Estimated by a model fitted to DFT

| Formula | Symmetry | System | Method | Remark | Result |
|---|---|---|---|---|---|
| cubic yttrium oxide | Ia-3 | tellurium substitutional on oxygen adjacent to a gallium substitutional on oxygen (Te_O–Ga_O) | estimated HSE | shallow levels aren't counted | trap level E_t − E_v (+1/+3) 2.67 eV |
| m-hafnium oxide | - | yttrium substitutional on hafnium adjacent to an arsenic substitutional on oxygen (Y_Hf–As_O) | estimated HSE | shallow levels aren't counted | trap level E_t − E_v (0/+1) 2.44 eV |
| hexagonal lanthanum oxide | P-3m1 | hydrogen at an interstitial site adjacent to a phosphorus substitutional on lanthanum (H_i–P_La) | ML-predicted HSE | shallow levels aren't counted | trap level E_t − E_v (−4/−3) 5.15 eV |
| tetragonal tin monoxide | - | chlorine at an interstitial site adjacent to a tantalum substitutional on tin (Cl_i–Ta_Sn) | ML-estimated HSE | shallow levels aren't counted | trap level E_t − E_v (0/+2) 0.21 eV |
| β-silicon nitride | P6_3/m | native silicon interstitial adjacent to a lithium substitutional on silicon (Si_i–Li_Si) | ML-predicted HSE | shallow levels aren't counted | trap level E_t − E_v (+1/+2) 0.66 eV |
| α-quartz SiO2 | P3221 | Fe on Si's site next to Hf on Si's site | ML-predicted HSE | shallow levels aren't counted | trap level E_t − E_v (0/+1) 0.96 eV |
| monoclinic ZrO2 | P21/c | Ba on Zr's site next to interstitial Cr | estimated HSE | shallow levels aren't counted | trap level E_t − E_v (−3/−2) 5.17 eV |
| 4H-silicon carbide | - | platinum substitutional on silicon adjacent to a phosphorus substitutional on silicon (Pt_Si–P_Si) | ML-predicted HSE | shallow levels aren't counted | trap level E_t − E_v (0/+1) 1.01 eV |
| hafnon (hafnium silicate) | - | yttrium substitutional on silicon adjacent to a chlorine substitutional on oxygen (Y_Si–Cl_O) | estimated HSE | shallow levels aren't counted | trap level E_t − E_v (+1/+2) 0.55 eV |
| HfZrO4 (HZO) | Pc | fluorine at an interstitial site adjacent to a selenium substitutional on oxygen (F_i–Se_O), ordered alloy | ML-predicted HSE | shallow levels aren't counted | trap level E_t − E_v (−1/+1) 2.25 eV |
| wurtzite zinc oxide | P6_3mc | molybdenum substitutional on zinc adjacent to a calcium substitutional on zinc (Mo_Zn–Ca_Zn) | ML-predicted HSE | shallow levels aren't counted | trap level E_t − E_v (+2/+3) 0.84 eV |
| beta-gallium oxide | C2/m | native gallium interstitial adjacent to a molybdenum substitutional on gallium (Ga_i–Mo_Ga) | surrogate HSE | shallow levels aren't counted | trap level E_t − E_v (−1/+1) 4.15 eV |
| α-Al2O3 | R-3c | As on Al's site next to a vacancy of Al | ML-estimated HSE | shallow levels aren't counted | trap level E_t − E_v (+2/+3) 0.1 eV |
| BN | F-43m | Cu on B's site next to In on B's site | surrogate HSE | shallow levels aren't counted | trap level E_t − E_v (0/+1) 0.28 eV |
| zinc-blende gallium phosphide | - | phosphorus vacancy adjacent to a tin substitutional on gallium (V_P–Sn_Ga) | estimated HSE | shallow levels aren't counted | trap level E_t − E_v (0/+2) 0.83 eV |
| zircon (ZrSiO4) | - | vanadium at an interstitial site adjacent to the zirconium vacancy | surrogate HSE | shallow levels aren't counted | trap level E_t − E_v (+1/+2) 0.49 eV |
| zinc-blende SiGe | F-43m | manganese at an interstitial site adjacent to a carbon substitutional on silicon (Mn_i–C_Si), ordered alloy | ML-estimated HSE | shallow levels aren't counted | trap level E_t − E_v (0/+1) 0.76 eV |
| wurtzite GaN | P63mc | Be on Ga's site next to Y on Ga's site | ML-HSE | shallow levels aren't counted | trap level E_t − E_v (−1/0) 0.57 eV |
| wurtzite aluminum nitride | - | aluminum vacancy adjacent to a chlorine substitutional on nitrogen (V_Al–Cl_N) | ML-estimated HSE | shallow levels aren't counted | trap level E_t − E_v (+1/+2) 0.84 eV |
| InGaZnO4 (IGZO) | P2/m | beryllium at an interstitial site adjacent to a tungsten substitutional on gallium (Be_i–W_Ga), ordered alloy | estimated HSE | shallow levels aren't counted | trap level E_t − E_v (+3/+4) 1.92 eV |
| diamond cubic Si | Fd-3m | interstitial Cu next to interstitial vanadium (V, which isn't a vacancy) | estimated HSE | shallow levels aren't counted | trap level E_t − E_v (+1/+2) 0.48 eV |
| zinc-blende GaAs | F-43m | As on Ga's site next to a vacancy of As | ML-predicted HSE | shallow levels aren't counted | trap level E_t − E_v (0/+1) 0.9 eV |
| rutile SnO2 | P42/mnm | As on O's site next to P on Sn's site | ML-HSE | shallow levels aren't counted | trap level E_t − E_v (+2/+4) 1.21 eV |
| bixbyite indium oxide | Ia-3 | oxygen vacancy adjacent to a rhenium substitutional on indium (V_O–Re_In) | surrogate HSE | shallow levels aren't counted | trap level E_t − E_v (+1/+2) 2.23 eV |